Estimated by a model fitted to DFT

{"formula": "Fd-3m Ge(111) on Fddd Ag2SeO4(011)", "xc": "ML-estimated r2SCAN+rVV10", "work of separation [J/m²]": 1.07}
{"formula": "Ta-terminated tungsten carbide-type TaN(10−11) covered by Ta(110)", "xc": "ML-estimated r2SCAN+rVV10", "remark": "this method has passed no lab check, and failed one on pairs that react", "work of separation [J/m²]": 4.96}
{"formula": "Pm-3m ThRh3(111) on P4/mmm FePt(001)", "xc": "ML-estimated r2SCAN+rVV10", "work of separation [J/m²]": 4.11}
{"formula": "monoclinic Zn₂V₂O₇(021) on bixbyite Gd₂O₃(110)", "xc": "ML-estimated r2SCAN+rVV10", "work of separation [J/m²]": 1.63}
{"formula": "fcc Cu(100) on sillenite-type Bi₁₂SiO₂₀(100)", "xc": "ML-estimated r2SCAN+rVV10", "remark": "this method failed a lab check: work of separation", "work of separation [J/m²]": 1.21}
{"formula": "YTaO₄(010) covered by Al(111)", "xc": "ML-estimated r2SCAN+rVV10", "remark": "this method failed a lab check: a work of adhesion's change between two substrates", "work of separation [J/m²]": 0.83}
{"formula": "P63/mmc AlTi4N3(0001) on Pmc21 ScAlN2(100) [wurtzite (11-20)]", "xc": "ML-estimated r2SCAN+rVV10", "remark": "this method failed a lab check: work of separation", "work of separation [J/m²]": 4.04}
{"formula": "Pnma PrScO3(001) on P4/nmm LaCuOS(102)", "xc": "ML-estimated r2SCAN+rVV10", "work of separation [J/m²]": 1.19}
{"formula": "R3m Ga3PO7(11-20) on Fm-3m BaSe(100)", "xc": "ML-estimated r2SCAN+rVV10", "work of separation [J/m²]": 1.67}
{"formula": "B3 BeTe(111)A on monoclinic Te₂O₅(100)", "xc": "ML-estimated r2SCAN+rVV10", "work of separation [J/m²]": 1.57}
{"formula": "Pm-3m ThTe(110) on P63/mmc AuSn(0001)", "xc": "ML-estimated r2SCAN+rVV10", "work of separation [J/m²]": 2.01}
{"formula": "tetragonal Mo₂B(101) on orthorhombic PdSi(011)", "xc": "ML-estimated r2SCAN+rVV10", "work of separation [J/m²]": 4.28}
{"formula": "tetragonal CuGaS₂(110) on tetragonal LaCuOSe(101)", "xc": "ML-estimated r2SCAN+rVV10", "work of separation [J/m²]": 0.61}
{"formula": "Ti(0001) on LaPO4(001) (monazite structure)", "xc": "ML-estimated r2SCAN+rVV10", "remark": "this method failed a lab check: a work of adhesion's change between two substrates", "work of separation [J/m²]": 1.51}
{"formula": "tetragonal Mo₅Ge₃(110) on trigonal GeO₂(10-11)", "xc": "ML-estimated r2SCAN+rVV10", "remark": "this method failed a lab check: work of separation", "work of separation [J/m²]": 2.43}
{"formula": "oP₁₀-CrB₄(100) on cubic CsAu(110)", "xc": "ML-estimated r2SCAN+rVV10", "remark": "this method failed a lab check: work of separation", "work of separation [J/m²]": 1.25}
{"formula": "Fd-3m Bi2Ru2O7(110) on Pm-3m RbAu(110)", "xc": "ML-estimated r2SCAN+rVV10", "remark": "this method failed a lab check: work of separation", "work of separation [J/m²]": 0.91}
{"formula": "D03-ordered Fe₃Al(100) on cubic CdS(100)", "xc": "ML-estimated r2SCAN+rVV10", "remark": "this method failed a lab check: work of separation", "work of separation [J/m²]": 2.29}
{"formula": "cubic Ir(100) on B1 LiF(100)", "xc": "ML-estimated r2SCAN+rVV10", "remark": "this method failed a lab check: work of separation", "work of separation [J/m²]": 0.49}
{"formula": "P63/mcm Ti5Si3(10-10) on P3121 BeF2(10-11)", "xc": "ML-estimated r2SCAN+rVV10", "remark": "this method failed a lab check: work of separation", "work of separation [J/m²]": 1.32}
{"formula": "α-Tl(10-11) on tetragonal CuMnAs(100)", "xc": "ML-estimated r2SCAN+rVV10", "work of separation [J/m²]": 1.23}
{"formula": "cubic PrB₆(111) on trigonal HfSe₂(0001)", "xc": "ML-estimated r2SCAN+rVV10", "remark": "this method failed a lab check: work of separation", "work of separation [J/m²]": 0.41}
{"formula": "I4/m Ti5Se4(110) on P6/mmm HfB2(10-11)", "xc": "ML-estimated r2SCAN+rVV10", "work of separation [J/m²]": 1.55}
{"formula": "tetragonal Ir₃Si(001) on pyrochlore La₂Sn₂O₇(100)", "xc": "ML-estimated r2SCAN+rVV10", "remark": "this method failed a lab check: work of separation", "work of separation [J/m²]": 2.08}
{"formula": "Pm-3m HoMg(100) on I4/mmm La2O2Te(101)", "xc": "ML-estimated r2SCAN+rVV10", "remark": "this method failed a lab check: work of separation", "work of separation [J/m²]": 1.33}
{"formula": "cubic LuRh₂(111) on orthorhombic Cs₂P₃(111)", "xc": "ML-estimated r2SCAN+rVV10", "remark": "this method failed a lab check: work of separation", "work of separation [J/m²]": 1.27}
{"formula": "monoclinic CuAl(001) on hexagonal NiSb(10-11)", "xc": "ML-estimated r2SCAN+rVV10", "work of separation [J/m²]": 3.26}
{"formula": "Al-terminated Ti₂AlC(0001) covered by Fe(110)", "xc": "ML-estimated r2SCAN+rVV10", "remark": "this method has passed no lab check, and failed one on pairs that react", "work of separation [J/m²]": 3.87}
{"formula": "tetragonal CuBSe₂(110) on monoclinic Al₂Ge₂O₇(100)", "xc": "ML-estimated r2SCAN+rVV10", "work of separation [J/m²]": 0.51}
{"formula": "hexagonal Zr₅Si₃(10-10) on orthorhombic Pd₃B(001)", "xc": "ML-estimated r2SCAN+rVV10", "work of separation [J/m²]": 4.19}
{"formula": "tetragonal NbRu(111) on tetragonal MnAl(001)", "xc": "ML-estimated r2SCAN+rVV10", "work of separation [J/m²]": 4.42}
{"formula": "hexagonal Ru₂B₃(10-12) on orthorhombic PtF₄(110)", "xc": "ML-estimated r2SCAN+rVV10", "remark": "this method failed a lab check: work of separation", "work of separation [J/m²]": 2.49}